Output of a DFT surrogate for real and hypothetical materials (not calculations).

- Cs2ThMn(CO)6 (space group P21/c, monoclinic): ML-r²SCAN vibrational free energy at 100 K 81.9 meV per atom
- Sr2CaTe3 (space group P-3m1, trigonal): ML-r²SCAN+rVV10 and r²SCAN electron polaron coupling constant α 1.32
- Ca2HfZn2SnPd10 (space group P4/mmm): ML-r²SCAN lowest free-carrier plasma energy 3.24 eV
- AlInSn (space group I4/mmm): ML-r²SCAN+rVV10 V/N 23.7 A^3/atom
- Mg2AlGa3TeSe7 (space group R-3m, rhombohedral): ML-r²SCAN energy separation to the next conduction band 0.55 eV
- Mn6NiRh5 (space group Immm, orthorhombic): ML-r²SCAN energy width ΔE of the hyperbolic window 0.000 eV
- Ti3TaRh2 (space group P4/mmm, tetragonal): ML-r²SCAN longitudinal elastic wave velocity (vl) 5.19 km s⁻¹
- SrCr3O8 (space group C2/m, monoclinic): ML-r²SCAN+U vibrational free energy at 200 K 63.6 meV per atom
- Ti6Co3Ge3W (space group Pnma, orthorhombic): ML-r²SCAN bulk modulus 159 GPa
- Ba2TeSe (space group P-1, triclinic): ML-r²SCAN+rVV10 shifted to the HSE06 gap Δn at 589 nm 0.0085
- Ag2InBSe4 (space group P1, triclinic): ML-r²SCAN+rVV10 estimated Eg (direct) 1.11 eV
- Ra2SrMn2OsO9 (space group Fmmm, orthorhombic): ML-r²SCAN+U estimated Eg (direct) 0.50 eV